These calculated values have been blurred a little, so none is exact

4H-SiC (space group P63mc), Ti–Si complex (Ti_Si–Si_C) | approximate DFT-HSE06 | acceptor ionization energy (-/0) 3.15 eV